Learned estimates of DFT results for real and hypothetical materials.

Pt5B6 (Cmmm, orthorhombic) was studied in ML-r2SCAN, where its shear modulus of elasticity equals 58 GPa.
a (221)-oriented Li3Ni4Bi2SbIr2 surface (Fm-3m, cubic) was studied in ML-r2SCAN, where its specific surface energy equals 0.96 J m-2.
Within ML-r2SCAN, Ga2SeO2 (Imm2, orthorhombic) (remark: without LO-TO splitting) is found to have a highest-frequency Γ mode without LO–TO splitting of 689 1/cm.
Within ML-r2SCAN, HfW2/silicon(100) is found to have an areal energy density of the interface of 0.31 J m-2.
Within ML-DD-RSH-CAM, Li substituting for Zn in ZnZrN2 (P3m1, trigonal) (remark: further charges may be stable) is found to have an acceptor ionization energy (−/0) of 0.07 eV.
Within ML-r2SCAN, amorphous yttrium titanium lanthanum oxide (Ti/(Y+Ti+La) = 0.05, La/(Y+Ti+La) = 0.03) (remark: a learned potential made the glass) is found to have a static k value of 18.9.
Within ML-HSE06 + SOC, an InGaAs (In fraction 0.8125)/In0.875Ga0.125As0.3125P0.6875 heterostructure, strained to GaAs0.875Sb0.125 (001) (remark: this method failed a lab check) is found to have a CBO (In0.875Ga0.125As0.3125P0.6875 − In0.8125Ga0.1875As) of 0.30 eV.
a La0.5Y0.5ScO3/sodium niobate heterostructure, strained to La0.5Y0.5ScO3 (001) was studied in an ML model of a dielectric-dependent hybrid + SOC (remark: this method failed a lab check), where its CBO (NaNbO3 − La0.5Y0.5ScO3) equals -2.98 eV.